Machine-learning estimates, not calculations

According to ML-estimated HSE06, Ge_Zr–Mg_Hf in ordered Hf0.5Zr0.5O2 [Pc] (an ordered alloy) has an E_bind (Ge_Zr^2- + Mg_Hf^2- ⇌ (Ge_Zr–Mg_Hf)^4-, positive = bound) of -0.28 eV.

At the ML-estimated HSE06 level, Cl_i–H_i in bixbyite In2O3 shows an E_bind (neutral defects, positive = bound) of -0.1 eV.

At the ML-estimated HSE06 level, interstitial F next to interstitial Na in monoclinic HfO2 [P21/c] shows an E_bind (F_i^0 + Na_i^1+ ⇌ (F_i–Na_i)^1+, positive = bound) of 0.45 eV.

According to surrogate HSE06, Ta_In–Te_O in InGaZnO4 [P2/m] (an ordered alloy) (remark: shallow levels aren't counted) has an E(4+/6+) - E_VBM of 0.07 eV.

According to ML-HSE06, In_Ge–Zn_Ge in Ge has an E_bind (n-type limit, E_F = E_c, positive = bound) of -0.88 eV.

According to ML-HSE06, N_O–Zr_Si in sinoite (Si2N2O) has an E_bind (N_O^1+ + Zr_Si^0 + h⁺ ⇌ (N_O–Zr_Si)^2+, positive = bound) of 1.03 eV.

At the estimated HSE06 level, Ge_C–V_C in diamond (C) (remark: shallow levels aren't counted) shows an E(0/1+) - E_VBM of 0.3 eV.

At the estimated HSE06 level, Sn_Si–Mn_i in Si (remark: shallow levels aren't counted) shows an E_CBM - E(1+/2+) of 0.8 eV.

At the surrogate HSE06 level, Ga_B–In_B in BN [F-43m] (remark: shallow levels aren't counted) shows an E(1−/0) - E_VBM of 5.58 eV.

At the surrogate HSE06 level, In on Sn's site next to La on Sn's site in rutile SnO2 [P42/mnm] (remark: shallow levels aren't counted) shows an E_CBM - E(1−/0) of 1.93 eV.

According to surrogate HSE06, In_Ti–Sc_Ti in rutile TiO2 [P4_2/mnm] has an E_bind (Fermi level at the host's own trapped hole's level, positive = bound) of 0.35 eV.

According to surrogate HSE06, Ba on Zr's site next to Si on O's site in monoclinic ZrO2 [P21/c] (remark: shallow levels aren't counted) has an E(0/2+) - E_VBM of 3.3 eV.

At the ML-predicted HSE06 level, In_Zn–Be_i in ZnO (remark: shallow levels aren't counted) shows an E(1+/3+) - E_VBM of 2.27 eV.

At the surrogate HSE06 level, Te_N–Fe_i in GaN (remark: shallow levels aren't counted) shows an E(1+/2+) - E_VBM of 2.04 eV.

According to ML-estimated HSE06, Nb_Zr–Fe_i in ZrSiO4 [I4_1/amd] (remark: shallow levels aren't counted) has an E(3+/4+) - E_VBM of 0.9 eV.

At the estimated HSE06 level, Al_Zn–I_Se in ZnSe shows an E_bind (E_F = E_v + E_g/2, positive = bound) of -0.47 eV.

At the surrogate HSE06 level, Mo_Ga–V_Ga in monoclinic Ga2O3 (remark: shallow levels aren't counted) shows an E(0/1+) - E_VBM of 1.22 eV.

At the ML-HSE06 level, Nb_Al–W_Al in AlN shows an E_bind (Nb_Al^0 + W_Al^0 ⇌ (Nb_Al–W_Al)^0, positive = bound) of 0.98 eV.

At the ML-HSE06 level, Sb_Mg–Zn_Mg in MgO shows an E_bind (Sb_Mg^1- + Zn_Mg^0 ⇌ (Sb_Mg–Zn_Mg)^1-, positive = bound) of 0.34 eV.

According to ML-estimated HSE06, F on As's site next to Sn on Ga's site in zinc-blende GaAs [F-43m] (remark: shallow levels aren't counted) has an E(1−/1+) - E_VBM of 0.95 eV.

According to ML-estimated HSE06, Be_Cu–C_i in cuprite (Cu2O) has an E_bind (Be_Cu^1+ + C_i^0 ⇌ (Be_Cu–C_i)^1+, positive = bound) of 1.21 eV.

According to estimated HSE06, As on C's site next to P on Si's site in 4H-SiC [P63mc] (remark: shallow levels aren't counted) has an E(0/2+) - E_VBM of 2.55 eV.

At the ML-estimated HSE06 level, Nb on Al's site next to Nb on Al's site in alpha-Al2O3 [R-3c] shows an E_bind (Nb_Al^1+ + Nb_Al^1+ ⇌ (Nb_Al–Nb_Al)^2+, positive = bound) of 0.2 eV.

At the ML-predicted HSE06 level, Pd_i diffusion in GaP (1+ charge state) shows a migration barrier of 0.39 eV.